Within ML-HSE06, the copper iron aluminum oxide Cu4FeAl3O8 [R-3m, no. 166] is found to have an electronic contribution to the dielectric constant of 5.0.
Within ML-r2SCAN, Pd9Si2Sb [P4/mmm, no. 123] is found to have a bulk modulus B of 184 GPa.
AuMnP [Pnma] was studied in ML-r2SCAN, where its E_form equals -0.3 eV per atom.
Within ML-r2SCAN+rVV10, glassy (SiO2)0.621(Y2O3)0.276(Al2O3)0.103 (remark: a learned potential made the glass) is found to have a gravimetric density of 3.7 g/cc.
Within ML-HSE06, K2Se3S22 [C2, no. 5] is found to have an E_form of -0.2 eV per atom.
glassy Zr0.54La0.46O1.64N0.086 was studied in ML-r2SCAN (remark: a learned potential made the glass), where its DC dielectric constant equals 25.
Within ML-r2SCAN, the Sr-Y-Zr-Cu compound Sr3Y2Zr2Cu15 [P63/mmc, no. 194] is found to have an unscreened plasma frequency of 3.0 eV.
Within ML-HSE06, Ra2AgIO6 [Fm-3m, no. 225] is found to have an electronic contribution to the dielectric constant of 4.2.
AuCu3 on top of 3C-SiC(110) was studied in ML-r2SCAN with HSE06 band edges (remark: this method failed a lab check), where its electron barrier height equals 0.6 eV.
Within ML-r2SCAN+rVV10, the (001) surface plane of Tl2MgGeSe4 [C2/c, no. 15] is found to have a valence band maximum below the vacuum level of 5.4 eV.
Within ML-HSE06, glassy Si0.89Mg0.11O1.172N0.479 (remark: a learned potential made the glass) is found to have a predicted E_g including tail states of 4.6 eV.
Within ML-r2SCAN+U, Zn2IBr3 [P2221] is found to have a shear modulus G of 7 GPa.
the thorium ruthenium antimonide ThRu4Sb12 [Im-3, no. 204] (temperature: 300) was studied in ML-r2SCAN, where its directionally averaged lattice thermal conductivity κ_l at 300 K for a monoisotopic composition (Peierls–Boltzmann equation, r2SCAN) equals 2.2 W/m-K.
Within ML-HSE06, an As monovacancy (V(As)) in CaZnGe2As4 [I-4, no. 82] (remark: further charges may be stable) is found to have a (+1/0) CTL above the VBM of 0.2 eV.
YSe on top of F-terminated diamond(110) was studied in ML-r2SCAN with HSE06 band edges (remark: this method failed a lab check), where its electron barrier height equals 0.8 eV.
The (110) surface plane of cadmium manganese telluride CdMnTe2 [Amm2, no. 38] (from the bulk band edges) was studied in ML-r2SCAN+rVV10, where its valence band maximum below the vacuum level equals 5.5 eV.
MgS0.375Te0.625/Ge on Ge(001) was studied in ML-HSE06+SOC (remark: this method failed a lab check), where its electron barrier from MgS0.375Te0.625 into Ge equals -0.3 eV.
Al(001) deposited on baddeleyite-type ZrO2(−111) was studied in ML-r2SCAN+rVV10 (remark: this method failed a lab check), where its reversible work per unit area to separate the interface into two free surfaces equals 1.1 J/m^2.
the Np-In compound NpIn7 [Fm-3m, no. 225] was studied in ML-r2SCAN, where its shear modulus G equals 18 GPa.
the bismuth indium oxide BiInO4 [P2/c, no. 13] was studied in ML-r2SCAN+U+rVV10, where its E_form equals -1.3 eV per atom.
BiCu2SbS4 [P21/c, no. 14] was studied in ML-r2SCAN+rVV10, where its predicted electronic band gap equals 0.9 eV.
Within ML-r2SCAN+rVV10, glassy (BaO)0.632(CaO)0.242(Nb2O5)0.053(TeO2)0.074 (remark: a learned potential made the glass) is found to have a gravimetric density of 5.0 g/cc.
Within ML-r2SCAN with HSE06 band edges, a native O interstitial (O(i)) in yttrium scandium thallium oxide Y8ScTl7O24 [Cm, no. 8] (remark: further charges may be stable) is found to have a (+1/0) CTL above the VBM of 0.9 eV.
Within ML-r2SCAN+U, Li2NiF5 [P4/mmm] is found to have a bulk modulus B of 64 GPa.
Within ML-G0W0 with spin-orbit coupling, Ca14Cd7In2Hg7S31 [I-42m, no. 121] is found to have a predicted electronic band gap of 2.7 eV.
the lithium platinum hydride Li5Pt2H9 [I4/mcm, no. 140] was studied in ML-r2SCAN, where its electronic contribution to the dielectric constant equals 5.4.
glassy (SiO2)0.726(B2O3)0.223(Al2O3)0.051 was studied in ML-r2SCAN+rVV10 (remark: a learned potential made the glass), where its energy of formation equals -2.8 eV per atom.
Mg solute in hcp Co at 450 K was studied in ML-r2SCAN, where its ΔG_seg (bulk → GB) equals -0.5 eV.
the sodium lithium rhodium hydride Na2LiRhH4 [P-31m, no. 162] was studied in ML-r2SCAN, where its electronic dielectric permittivity ε_el (r2SCAN meta-GGA) equals 5.6.
Within ML-r2SCAN, the (10-11) surface of Co3Ga2 [R-3m] is found to have an E_vac − E_F of 4.5 eV.
Within ML-r2SCAN, the (110) surface plane of yttrium iron boride Y2FeB10 [Pbam, no. 55] is found to have an E_vac − E_F of 3.9 eV.
Within ML-r2SCAN+rVV10, the (130) surface plane of strontium calcium barium arsenide SrCaBaAs2 [Cmc21, no. 36] is found to have a valence band maximum below the vacuum level of 3.1 eV.